Learned estimates of DFT results for possibly hypothetical materials

Calculations on Bi2Tl2Tm2Ba4O15 [Pc, no. 7] (at a temperature of 300 K) with ML-r2SCAN meta-GGA yield a monoisotopic lattice thermal conductivity of 1.69 W/mK.

Calculations on Ga3CuSb2S2 [C2, no. 5] (temperature: 300) with ML-r2SCAN meta-GGA yield an isotopically pure average lattice thermal conductivity at 300 K (r2SCAN, BTE) of 7.4 W/mK.

With ML-r2SCAN+rVV10, we obtain for Cu2HfRuS5 [Pnma] (at 300 K) a monoisotopic lattice thermal conductivity of 4.0 W/mK.

Calculations on Ga2AlAsSe3 [Cm] with ML-r2SCAN meta-GGA yield an isotopically pure average lattice thermal conductivity at 300 K (r2SCAN, BTE) of 10.1 W/mK.

Calculations on Sr3LaP3 [R3c] (temperature: 300) with ML-r2SCAN meta-GGA yield an isotopically pure average lattice thermal conductivity at 300 K (r2SCAN, BTE) of 1.89 W/mK.

Calculations on Sn4Tl4Ca5O19 [P-1, no. 2] (at a temperature of 300 K) with ML-r2SCAN meta-GGA yield a monoisotopic lattice thermal conductivity of 2.13 W/mK.

With ML-r2SCAN meta-GGA, we obtain for Na2LaLiB2O6 [P21/c, no. 14] (temperature: 300) an isotopically pure average lattice thermal conductivity at 300 K (r2SCAN, BTE) of 1.17 W/mK.

Calculations on Ga4Sc2O9 [P-3c1, no. 165] (at a temperature of 300 K) with ML-r2SCAN meta-GGA yield a monoisotopic lattice thermal conductivity of 7.0 W/mK.

With ML-r2SCAN meta-GGA, we obtain for La2CeTe2NF3 [P1] (temperature: 300) an isotopically pure average lattice thermal conductivity at 300 K (r2SCAN, BTE) of 2.19 W/mK.

Calculations on MnTi7Y4Te7O17 [Cc, no. 9] (at a temperature of 300 K) with ML-r2SCAN meta-GGA yield a monoisotopic lattice thermal conductivity of 2.99 W/mK.

With ML-r2SCAN+D4, we obtain for HfW7Se16 [P31c, no. 159] an isotopically pure average lattice thermal conductivity at 300 K (r2SCAN, BTE) of 24.3 W/mK.

With ML-r2SCAN meta-GGA, we obtain for WZr3N6 [Cmc21, no. 36] an isotopically pure average lattice thermal conductivity at 300 K (r2SCAN, BTE) of 6.9 W/mK.

With ML-r2SCAN+rVV10, we obtain for In2ZnSiN4 [I-42m, no. 121] (temperature: 300) an isotopically pure average lattice thermal conductivity at 300 K (r2SCAN, BTE) of 38 W/mK.

Calculations on PbAsS3 [C2/m, no. 12] (at a temperature of 300 K) with ML-r2SCAN+rVV10 yield a monoisotopic lattice thermal conductivity of 0.69 W/mK.

With ML-r2SCAN+rVV10, we obtain for Al3InBiP3 [Pbam] an isotopically pure average lattice thermal conductivity at 300 K (r2SCAN, BTE) of 13.8 W/mK.

With ML-r2SCAN+U, we obtain for NiLa2GeO6 [C2/m, no. 12] (at a temperature of 300 K) a monoisotopic lattice thermal conductivity of 4.2 W/mK.

Calculations on SnPt3Cs2Se6 [P-3m1, no. 164] with ML-r2SCAN meta-GGA yield an isotopically pure average lattice thermal conductivity at 300 K (r2SCAN, BTE) of 1.47 W/mK.

With ML-r2SCAN+rVV10, we obtain for CaGaAlTe4 [I-4] (at 300 K) a monoisotopic lattice thermal conductivity of 0.71 W/mK.

Calculations on HfAl2BeN4 [Pc, no. 7] with ML-r2SCAN meta-GGA yield an isotopically pure average lattice thermal conductivity at 300 K (r2SCAN, BTE) of 25.9 W/mK.

With ML-r2SCAN meta-GGA, we obtain for MgInH5 [C2/c] (at 300 K) a monoisotopic lattice thermal conductivity of 4.0 W/mK.

With ML-r2SCAN meta-GGA, we obtain for Ti3Mg3P3N11 [I-42d, no. 122] (at a temperature of 300 K) a monoisotopic lattice thermal conductivity of 15.2 W/mK.

Calculations on ThLa2Se5 [Pnma, no. 62] (at a temperature of 300 K) with ML-r2SCAN meta-GGA yield a monoisotopic lattice thermal conductivity of 1.50 W/mK.

With ML-r2SCAN+rVV10, we obtain for Sr3BaF8 [R-3m, no. 166] (at a temperature of 300 K) a monoisotopic lattice thermal conductivity of 4.3 W/mK.

Calculations on Sr2MnAlS5 [P1] (temperature: 300) with ML-r2SCAN+rVV10 yield an isotopically pure average lattice thermal conductivity at 300 K (r2SCAN, BTE) of 1.30 W/mK.

With ML-r2SCAN meta-GGA, we obtain for Ir2VTaGe2 [Pm, no. 6] (at a temperature of 300 K) a monoisotopic lattice thermal conductivity of 21.0 W/mK.

With ML-r2SCAN+rVV10, we obtain for Al2Mg9Se9S3 [P21/c, no. 14] (temperature: 300) an isotopically pure average lattice thermal conductivity at 300 K (r2SCAN, BTE) of 2.20 W/mK.

Calculations on Cd2TeS [Cm, no. 8] (at a temperature of 300 K) with ML-r2SCAN meta-GGA yield a monoisotopic lattice thermal conductivity of 3.8 W/mK.

With ML-r2SCAN+rVV10, we obtain for Ir2Nb2ZrMgSe11 [C2/c, no. 15] (at a temperature of 300 K) a monoisotopic lattice thermal conductivity of 4.2 W/mK.

With ML-r2SCAN meta-GGA, we obtain for PaAcO4 [R-3m, no. 166] (at a temperature of 300 K) a monoisotopic lattice thermal conductivity of 8.3 W/mK.

With ML-r2SCAN+rVV10, we obtain for Sn3MgPoTe3 [P213, no. 198] an isotopically pure average lattice thermal conductivity at 300 K (r2SCAN, BTE) of 0.74 W/mK.

With ML-r2SCAN meta-GGA, we obtain for Ba3Sn2O7 [I4/mmm] an isotopically pure average lattice thermal conductivity at 300 K (r2SCAN, BTE) of 5.4 W/mK.

Calculations on Nb2MnMg2O8 [C2/c, no. 15] (at a temperature of 300 K) with ML-r2SCAN+U yield a monoisotopic lattice thermal conductivity of 5.0 W/mK.